crystalline Sc–a-Al₂O₃ interface | ML-r2SCAN meta-GGA (remark: a learned potential made the glass; this method failed a lab check) | metal gate effective work function: 3.4 eV
largely disordered IrPt–a-ZrO₂ interface, with 7 interfacial O atoms per nm² | ML-r2SCAN meta-GGA (remark: a learned potential made the glass; this method failed a lab check) | metal gate effective work function: 6.1 eV
AgIr–a-ZrO₂ interface, with 2 interfacial O atoms per nm² | ML-r2SCAN meta-GGA (remark: a learned potential made the glass; this method failed a lab check) | metal gate effective work function: 4.7 eV
Re₃Ir–a-HfO₂ interface | ML-r2SCAN meta-GGA (remark: a learned potential made the glass; this method failed a lab check) | metal gate effective work function: 4.3 eV